Machine-learning estimates, not calculations

Q: What does ML-predicted r2SCAN+rVV10 give for α2-Ti3Al (0001)/cubic NiMnSb (100)?
A: The work of separation per unit area is 3.76 J m⁻².

Q: What does ML-predicted r2SCAN+rVV10 give for face-centered cubic Ni (100)/orthorhombic PbCl2 (001) (remark: this method failed a lab check: work of separation)?
A: The work of separation per unit area is 1.13 J m⁻².

Task: estimate the ML-predicted r2SCAN+rVV10 result for P-3m1 SiTe2(10-10) on Fm-3m Cu(111).
Answer: work of separation per unit area 1.28 J m⁻²

Task: estimate the ML-predicted r2SCAN+rVV10 result for MoSi2-type OsAl2 (101)/hexagonal MoS2 (0001).
Answer: work of separation per unit area 0.88 J m⁻²

Q: What does ML-predicted r2SCAN+rVV10 give for tetragonal WSi2 (101)/cubic Rb2O (111) (remark: this method failed a lab check: work of separation)?
A: The work of separation per unit area is 0.77 J m⁻².

Task: estimate the ML-predicted r2SCAN+rVV10 result for R-3m Ti8C5(01-12) on Fm-3m La(100).
Answer: work of separation per unit area 1.99 J m⁻²

Task: estimate the ML-predicted r2SCAN+rVV10 result for R-3m CdCN2(01-12) on Pnma YAlO3(001).
Answer: work of separation per unit area 1.54 J m⁻²

Task: estimate the ML-predicted r2SCAN+rVV10 result for Cu3Au (111) bonded to rock salt-structured BaO (001) (remark: this method failed a lab check: a work of adhesion's change between two substrates).
Answer: interface separation energy 0.84 J m⁻²

Q: What does ML-predicted r2SCAN+rVV10 give for P6/mmm YCo5(11-21) on P63/mmc Zr(0001)?
A: The work of separation per unit area is 4.22 J m⁻².

Task: estimate the ML-predicted r2SCAN+rVV10 result for cubic ZrIr3 (111)/tetragonal MoO2 (100).
Answer: work of separation per unit area 2.7 J m⁻²

Q: What does ML-predicted r2SCAN+rVV10 give for cubic LaRu2 (110)/hexagonal WS2 (0001) (remark: this method failed a lab check: work of separation)?
A: The work of separation per unit area is 1.45 J m⁻².

Task: estimate the ML-predicted r2SCAN+rVV10 result for monoclinic Pt6Si5 (001)/cubic BAs (110) (remark: this method failed a lab check: work of separation).
Answer: work of separation per unit area 2.31 J m⁻²

Q: What does ML-predicted r2SCAN+rVV10 give for R-3m Sr3V2O8(01-12) on P4/nmm BiOF(001)?
A: The work of separation per unit area is 0.61 J m⁻².

Task: estimate the ML-predicted r2SCAN+rVV10 result for orthorhombic PdSi (011)/hexagonal PtSb (10-10).
Answer: work of separation per unit area 1.93 J m⁻²

Q: What does ML-predicted r2SCAN+rVV10 give for tetragonal TiAl (110)/rhombohedral RbHoSe2 (10-11) (remark: this method failed a lab check: work of separation)?
A: The work of separation per unit area is 0.86 J m⁻².

Q: What does ML-predicted r2SCAN+rVV10 give for trigonal Ta2C (10-10)/TaN (10-11) (P-6m2)?
A: The work of separation per unit area is 4.83 J m⁻².

Q: What does ML-predicted r2SCAN+rVV10 give for I4/mmm MoSi2(110) on Fm-3m TiC(100)?
A: The work of separation per unit area is 2.66 J m⁻².

Q: What does ML-predicted r2SCAN+rVV10 give for rhombohedral Sb (0001)/tetragonal MoSi2 (001)?
A: The work of separation per unit area is 0.97 J m⁻².

Task: estimate the ML-predicted r2SCAN+rVV10 result for cubic LaMg2 (111)/orthorhombic YSi (001).
Answer: work of separation per unit area 1.73 J m⁻²

Q: What does ML-predicted r2SCAN+rVV10 give for Hf (0001) bonded to MoSi-terminated A15-structured Mo3Si (001) (remark: this method has passed no lab check, and failed one on pairs that react)?
A: The interface separation energy is 4.2 J m⁻².

Q: What does ML-predicted r2SCAN+rVV10 give for Pnnm InS(101) on Cmc21 HfGeTe4(010)?
A: The work of separation per unit area is 0.23 J m⁻².

Task: estimate the ML-predicted r2SCAN+rVV10 result for hexagonal ZnS (0001)A/hexagonal Nd2O3 (0001).
Answer: work of separation per unit area 0.96 J m⁻²

Q: What does ML-predicted r2SCAN+rVV10 give for tetragonal HfSiS (001)/hexagonal CaAgAs (10-10) (remark: this method failed a lab check: work of separation)?
A: The work of separation per unit area is 0.72 J m⁻².

Q: What does ML-predicted r2SCAN+rVV10 give for trigonal Sc2C (0001)/cubic ZrC (100)?
A: The work of separation per unit area is 2.59 J m⁻².

Task: estimate the ML-predicted r2SCAN+rVV10 result for tetragonal TiAl (110)/L10 NbIr (110).
Answer: work of separation per unit area 5.28 J m⁻²

Q: What does ML-predicted r2SCAN+rVV10 give for antifluorite Ir2P (111)/rhombohedral B6P (0001) (remark: this method failed a lab check: work of separation)?
A: The work of separation per unit area is 3.73 J m⁻².

Q: What does ML-predicted r2SCAN+rVV10 give for orthorhombic PdGe (111)/hexagonal AuSn (10-10)?
A: The work of separation per unit area is 1.82 J m⁻².

Q: What does ML-predicted r2SCAN+rVV10 give for Sn (100) bonded to cubic perovskite-structured SrVO3 (110) (remark: this method has passed no lab check, and failed one on pairs that react)?
A: The interface separation energy is 0.62 J m⁻².

Q: What does ML-predicted r2SCAN+rVV10 give for pyrite-type CuS2 (110)/orthorhombic W2C (010)?
A: The work of separation per unit area is 3.36 J m⁻².

Q: What does ML-predicted r2SCAN+rVV10 give for tetragonal LaCuOS (001)/defect chalcopyrite ZnAl2Te4 (100)?
A: The work of separation per unit area is 0.48 J m⁻².

Q: What does ML-predicted r2SCAN+rVV10 give for fcc Pt (111)/cubic SrMg (110)?
A: The work of separation per unit area is 3.48 J m⁻².

Q: What does ML-predicted r2SCAN+rVV10 give for hexagonal Hf (10-10)/face-centered cubic Ag (100)?
A: The work of separation per unit area is 2.82 J m⁻².